# Properties predicted by machine learning for known or invented materials

When a K monovacancy (V_K) in orthorhombic LiKS in Pnma, #62 is calculated with ML-r2SCAN+rVV10 with HSE06 band edges (remark: further charges may be stable), the (-/0) acceptor level above the valence band is 0.8 eV.